Estimates for ideal, clean interfaces

| Crystal | Theory | Remark | Result |
|---|---|---|---|
| R3m NiS(02-21) on I4/m Ti5Se4(110) | ML-predicted r2SCAN+rVV10 | - | interface separation energy 1.33 J/m2 |
| α-GaGeTe(0001) covered by orthorhombic HfTe₅(010) | ML-predicted r2SCAN+rVV10 | this method failed a lab check: work of separation | interface separation energy 0.22 J/m2 |
| Fd-3m YRh2(111) on Pnma CoB(001) | ML-predicted r2SCAN+rVV10 | - | interface separation energy 4.21 J/m2 |
| cubic GaSb(100) covered by tetragonal ZnF₂(100) | ML-predicted r2SCAN+rVV10 | - | interface separation energy 0.43 J/m2 |
| tetragonal CuGaSe₂(110) covered by rhombohedral Ni₃C(011̄2) | ML-predicted r2SCAN+rVV10 | this method failed a lab check: work of separation | interface separation energy 2.12 J/m2 |
| triclinic Ca₂V₂O₇(001) covered by cubic SrF₂(110) | ML-predicted r2SCAN+rVV10 | - | interface separation energy 0.7 J/m2 |
| Ag(111)–MoSi-ended A15-type Mo₃Si(001) interface | ML-predicted r2SCAN+rVV10 | this method has passed no lab check, and failed one on pairs that react | work of interfacial separation per unit area 2.51 J/m2 |
| Fm-3m LaN(100) on R3m MoS2(0001) | ML-predicted r2SCAN+rVV10 | - | interface separation energy 0.67 J/m2 |
| cubic NaF(100) covered by orthorhombic BaPd(010) | ML-predicted r2SCAN+rVV10 | this method failed a lab check: work of separation | interface separation energy 0.33 J/m2 |
| matlockite-type PbBrF(001) covered by δ-TaNi₃(001) | ML-predicted r2SCAN+rVV10 | this method failed a lab check: work of separation | interface separation energy 0.67 J/m2 |
| tetragonal YPO₄(110) covered by monoclinic ZrTe₃(001) | ML-predicted r2SCAN+rVV10 | this method failed a lab check: work of separation | interface separation energy 0.29 J/m2 |
| chalcopyrite CuInTe₂(110) covered by tetragonal MoO₂(101) | ML-predicted r2SCAN+rVV10 | this method failed a lab check: work of separation | interface separation energy 0.88 J/m2 |
| body-centered cubic Ta(110) covered by δ-TaNi₃(100) | ML-predicted r2SCAN+rVV10 | - | interface separation energy 5.16 J/m2 |
| monoclinic BiVO₄(111̄) covered by A-Nd₂O₃(0001) | ML-predicted r2SCAN+rVV10 | - | interface separation energy 0.99 J/m2 |
| monoclinic Cu₂GeSe₃(010) covered by hexagonal NiSb(0001) | ML-predicted r2SCAN+rVV10 | this method failed a lab check: work of separation | interface separation energy 2.08 J/m2 |
| cubic Cs₂SnCl₆(111) covered by trigonal La₂O₃(011̄1) | ML-predicted r2SCAN+rVV10 | - | interface separation energy 0.49 J/m2 |